In place of calculations or measurements, all entries below give a machine-learned model's estimate of what the named method would yield. Some random noise has been added.

The table lists the surrogate r2SCAN+rVV10 relaxed adhesion energy (work per area to split the interface, minimized over which surface keeps the impurity) for the Rh(111)/LiTaO3(10-10) (lithium niobate structure) interface after the addition of an amount of H equivalent to 0.12 ML (remark: this method failed a lab check: a work of adhesion's change between two substrates) as 1.31 J/m2.
Based on surrogate r2SCAN+rVV10, the relaxed separation work (lower of the values for leaving the impurity on the film or on the substrate) for the TiAl(101)/CrB-type TaB(111) stack with 11.7 atoms/nm² of C between the layers (remark: this method has passed no lab check, and failed one on pairs that react) is estimated at 4.0 J/m2.
Checked the surrogate r2SCAN+rVV10 work of adhesion (energy per area to part the interface into relaxed surfaces, leaving the impurity where the energy is lower) for a layer of Ir(111) on a substrate of Ti-ended Ti2AlN(0001) (211 MAX structure) with an amount of B equivalent to 0.78 ML sandwiched between them (remark: this method has passed no lab check, and failed one on pairs that react) and got 4.9 J/m².
Method: surrogate r2SCAN; property: work of separation (relaxed, with the impurity staying on whichever surface gives the lower energy); structure: the Sn(100)/Nb-ended 211 MAX-type Nb2AlC(0001) interface after the addition of Si at an areal density of 5.0 nm^-2 (remark: not checked against measurements); value: 1.8 J/m².
With surrogate r2SCAN+rVV10, the relaxed film-substrate work of separation for the Pd(111)/polar orthorhombic hafnia-type HfO2(210) interface with B at a dose of 9.6e14 cm^-2 (remark: this method failed a lab check: a work of adhesion's change between two substrates) is about 2.04 J/m².
Method: surrogate r2SCAN; property: relaxed work of adhesion; structure: Co2Si-type Ni2Si(100) covered first with a sheet density of 6.8e14 S atoms per cm² and then with Cr(110) (remark: not checked against measurements); value: about 0.9 J/m².
Here the relaxed separation work for a layer of Au(111) on a substrate of C49-type TiSi2(010) with P at a dose of 1.3e15 cm^-2 sandwiched between them (remark: not checked against measurements) is given by surrogate r2SCAN as 0.4 J/m2.
The value we adopt for the surrogate r2SCAN+rVV10 relaxed work of separation (cost per unit area of detaching the film, with the impurity on the more favourable face) of the interface between Cr(110) and rutile-type TiO2(100) containing F at a coverage of 1/2 ML (remark: this method failed a lab check: a work of adhesion's change between two substrates) is 1.52 J/m2.
